Estimated by a model fitted to DFT

Q: What does ML-estimated DFT-HSE06 give for a Ta_{Sn}-Nb_{Sn} pair in tetragonal rutile SnO2?
A: The complex binding energy (positive if bound) for neutral pair from neutral constituents is -0.22 eV.

Task: estimate the surrogate DFT-HSE06 result for a K_{i}-Nb_{W} pair in tungstenite (WS2) (P63/mmc, No. 194).
Answer: complex binding energy (positive if bound) for neutral pair from neutral constituents 1.97 eV

Task: estimate the surrogate DFT-HSE06 result for a C_{i}-I_{O} pair in A-La2O3.
Answer: complex binding energy (positive if bound) for I_{O} (q = -1) + C_{i} (q = -2) → (I_{O}-C_{i}) (q = -3) 0.47 eV

Q: What does estimated DFT-HSE06 give for a Sb_{Ga}-In_{Ga} pair in β-Ga2O3 (C2/m, No. 12)?
A: The complex binding energy (positive if bound) for Fermi energy at mid-gap is -0.01 eV.